# ML estimates for possibly hypothetical materials

Calculations on the Ti-Rh-Mn compound TiRh₂Mn₃ (space group Cmmm) with ML-r²SCAN yield a reflectivity (450 nm) of 54.2 %. Calculations on the Ti-U-Ga compound Ti₂UGa₄ (space group I4/mmm) with ML-r²SCAN yield a reflectivity (450 nm) of 49.4 %. With ML-r²SCAN, we obtain for the Zn-Ag-In compound ZnAg₃In₂ (space group C2/m) a reflectivity (450 nm) of 77.2 %. With ML-r²SCAN, we obtain for Hf₂ThRhS₃ (hafnium thorium rhodium sulfide) (space group P4/mmm) a reflectivity (450 nm) of 37.2 %. Calculations on PdHfSe₂ (palladium hafnium selenide) (space group Cmce) with ML-r²SCAN+rVV10 yield a reflectivity (450 nm) of 35.8 %. With ML-r²SCAN, we obtain for the Sc-Ga-Zn compound ScGaZn₄ (space group Pmma) a reflectivity (450 nm) of 63.1 %. With ML-r²SCAN, we obtain for LaRu₂GeGa (space group I4mm) a reflectivity (450 nm) of 45.0 %. With ML-r²SCAN, we obtain for EuPtTiTe₅ (europium platinum titanium telluride) (space group Pca2₁) a reflectivity (450 nm) of 43.0 %.